Estimates for ideal, clean interfaces

Calculations on orthorhombic ScAlN2(100) [wurtzite (11-20)] covered by ferroelectric orthorhombic HfO2(210) with ML-predicted r²SCAN+rVV10 yield a work of separation of 2.1 J/m².

Calculations on Fddd Sc2Te3(001) on P63mc CdS(11-20) with ML-predicted r²SCAN+rVV10 yield a work of separation of 0.42 J/m².

With ML-predicted r²SCAN+rVV10, we obtain for B2 TiTc(111) covered by hexagonal Hf3Al3C5(0001) a work of separation of 3.66 J/m².

With ML-predicted r²SCAN+rVV10, we obtain for fluorite ThO2(110) covered by rhombohedral NaHoS2(0001) a work of separation of 0.8 J/m².

With ML-predicted r²SCAN+rVV10, we obtain for D03 Fe3Al(100) covered by tetragonal MoO2(100) a work of separation of 2.86 J/m².

Calculations on Fd-3m MgCu2(110) on Pm-3m HfRu(100) with ML-predicted r²SCAN+rVV10 yield a work of separation of 3.7 J/m².

With ML-predicted r²SCAN+rVV10, we obtain for P63/mmc Ru(10-10) on P21/m MoTe2(001) a work of separation of 1.99 J/m².

With ML-predicted r²SCAN+rVV10, we obtain for orthorhombic PdS2(001) covered by cubic BaMoO3(100) (remark: this method failed a lab check: work of separation) a work of separation of 1.49 J/m².

With ML-predicted r²SCAN+rVV10, we obtain for hexagonal Tc(0001) covered by cubic V3Sn(100) a work of separation of 4.38 J/m².

Calculations on Cmcm YSi(010) on Pmmn Cu3Al(001) with ML-predicted r²SCAN+rVV10 yield a work of separation of 2.71 J/m².

Calculations on the Ni(111)/Co-terminated FeSi-structured CoSi(111) interface with ML-predicted r²SCAN+rVV10 (remark: this method has passed no lab check, and failed one on pairs that react) yield a work of separation of 4.12 J/m².

Calculations on cubic CeO2(110) covered by β-Ba2TiO4(10-1) with ML-predicted r²SCAN+rVV10 yield a work of separation of 1.18 J/m².